Estimates for ideal, clean interfaces

formula  functional  remark  result
P63/mmc Ta2GaC(0001) grown on Fm-3m Co2MnSi(111)  ML-r²SCAN+rVV10  -  ideal work of separation (W_sep) 4.99 J m⁻²
R-3m Ti8C5(01-12) grown on P4/nmm SnO(001)  ML-r²SCAN+rVV10  this method failed a lab check: work of separation  ideal work of separation (W_sep) 0.94 J m⁻²
Pm-3m SrZrO3(100) on I4/m Ba2CaWO6(110)  ML-r²SCAN+rVV10  -  ideal work of separation (W_sep) 2.68 J m⁻²
I4/mmm Pr2O2Te(101) grown on I41/amd YPO4(100)  ML-r²SCAN+rVV10  -  ideal work of separation (W_sep) 0.66 J m⁻²
Ta2B(101)/Cu(111) interface  ML-r²SCAN+rVV10  this method has passed no lab check, and failed one on pairs that react  separation work 3.91 J m⁻²
Ca(111) on MoB(110) (α-MoB structure)  ML-r²SCAN+rVV10  this method has passed no lab check, and failed one on pairs that react  separation work 2.46 J m⁻²
P-43m Cu3TaSe4(110) grown on Fm-3m BaSe(100)  ML-r²SCAN+rVV10  -  ideal work of separation (W_sep) 0.63 J m⁻²
R-3m NaYS2(0001) grown on Cmcm CaSO4(100)  ML-r²SCAN+rVV10  -  ideal work of separation (W_sep) 0.37 J m⁻²